Approximate values from a learned model for real and hypothetical materials (not calculations).

ML-HSE06 hybrid DFT run on TiK₂TeO₆ (R3) finished: predicted minimum vertical band gap in the presence of SOC = 4.3 eV
ML-r²SCAN+rVV10 run on Rb6Cd2Bi2AsH3 (P-31m) finished: predicted minimum vertical band gap in the presence of SOC = 0.5 eV
ML-r2SCAN meta-GGA run on Ra2CuWO6 (Fm-3m) finished: predicted minimum vertical band gap in the presence of SOC = 1.2 eV
ML-r²SCAN+rVV10 run on AlH₂SICl₂ (P2₁) finished: predicted minimum vertical band gap in the presence of SOC = 4.4 eV
ML-r2SCAN meta-GGA run on BaTa2O6 (P4/mmm) finished: predicted minimum vertical band gap in the presence of SOC = 3.0 eV
ML-r2SCAN meta-GGA run on RaSnB₂O₆ (R3̄) finished: predicted minimum vertical band gap in the presence of SOC = 4.7 eV
ML-HSE06 hybrid DFT run on Rb3CuS2 (R-3c) finished: predicted minimum vertical band gap in the presence of SOC = 3.1 eV
ML-HSE06 hybrid DFT run on tricalcium aluminate (R3) finished: predicted minimum vertical band gap in the presence of SOC = 5.4 eV